Zr2SiN (Fm-3m) has an ML-estimated Poisson's ratio ν of approximately 0.26.
TaTiN₂ has an ML-estimated bulk modulus B of approximately 225 GPa.
Sr₃Y₂Ta₄O₁₆ has an ML-estimated elastic modulus of approximately 180 GPa.
Ba₂BN₂F (Pnma) has an ML-estimated heat of formation of approximately -2.03 eV/atom.
Sr₆Ge₃H₂O₁₃ has an ML-estimated volume per atom of approximately 13.58 Å³.
Sr₄YbMoC₄N₁₁ has an ML-estimated melting point of approximately 1366 K.
Eu₂SmInSe₅ has an ML-estimated fundamental band gap of approximately 1.74 eV.
CsTcO₄ (caesium pertechnetate) has an ML-estimated heat of formation of approximately -1.79 eV/atom.
Cmce As0.2P0.8 has an ML-estimated electron effective mass of approximately 0.121 m₀.
Sm₀.₂Ho₀.₈Rh₂Si₂ has an ML-estimated volume per atom of approximately 15.89 Å³.
InGa0.94Sb0.06S3 has an ML-estimated fundamental band gap of approximately 1.83 eV.
K₄MgAs₂ [R3̄m] has an ML-estimated lattice parameter c of approximately 26.5 ångströms.
Ba₃Fe₂MoO₉ has an ML-estimated bulk modulus B of approximately 119 GPa.
Al₀.₇₆Sn₀.₀₄Co₆.₃₂W₀.₈₈ has an ML-estimated C44 of approximately 165 GPa.
Sr₂TbSbO₆ has an ML-estimated volume per atom of approximately 13.87 Å³.
Zn₁.₄₅HfAl₁.₅₅ has an ML-estimated heat of formation of approximately -0.44 eV/atom.